Predictions of a model fitted to DFT for materials that may not exist (not first-principles results).

We ran ML-r2SCAN+rVV10 on Ho4 O30 S6 W1 Zn3 (C2/m) and found that its m$_{h}$* is 9 mₑ.

We ran ML-r²SCAN on Be1 Mg3 N6 Nb1 Ta1 (P2/m) and found that its m$_{h}$* is 0.7 mₑ.

When Al14 Na3 P18 Rb1 Zn4 (P$\bar{1}$) is calculated with ML-r²SCAN, the m$_{h}$* is 1.2 mₑ.

When NdYO3 (C2) is calculated with ML-r²SCAN, the m$_{h}$* is 5 mₑ.

When Li$_{2}$F$_{5}$·2H$_{2}$O (C2/c) is calculated with ML-r2SCAN+U, the m$_{h}$* is 16 mₑ.

When CuPdSi2O6 (Pmma) is calculated with ML-r2SCAN+U, the m$_{h}$* is 6 mₑ.

We ran ML-r²SCAN on CaSn(AsO4)2 (C2/m) and found that its m$_{h}$* is 2.4 mₑ.

When Ba2GeTiN4 (P4mm) is calculated with ML-r²SCAN, the m$_{h}$* is 1.0 mₑ.

We ran ML-r2SCAN+rVV10 on H$_{21}$C$_{5}$N$_{10}$ (P6$_{3}$mc) and found that its m$_{h}$* is 11 mₑ.

When Ca1 Cd1 S2 (P3m1) is calculated with ML-r²SCAN, the m$_{h}$* is 1.4 mₑ.

When Rb2MgBr2F2 (C2/m) is calculated with ML-r2SCAN+U, the m$_{h}$* is 3 mₑ.

We ran ML-r2SCAN+U on Ca1 Mn3 Ni1 O8 (C2/m) and found that its m$_{h}$* is 4 mₑ.